Estimates, from a fitted model

# ML-estimated electron effective mass [m₀]; ML-estimated shear modulus [GPa]; ML-estimated Young's modulus [GPa]; ML-estimated modulus of compression [GPa]
BaSr₂Si₃O₉ is 0.455 44 108 83
Cd0.14Hg0.86Te is 0.0293 14 37.7 43.1
CsNdSe₂ is 0.499 21 53 36.4
Sr₁.₄₅In₀.₄₁₈Bi₀.₆₈₂Zr₀.₄₅O₄ is 0.65 54 136 116
Cs₁.₉₄K₀.₀₆OsBr₆ is 4.62 5.6 14.5 11.9
Zn2Ge is 0.140 36 91 71
ScHSeO₅ is 1.08 32 82 55
Ca2Zn2SiSb2As2 is 0.301 28 71 52